{"compound": "LaYO2(CN2)", "space_group": "P3m1", "method": "ML-r2SCAN shifted to the HSE06 gap", "V_d": 34.0}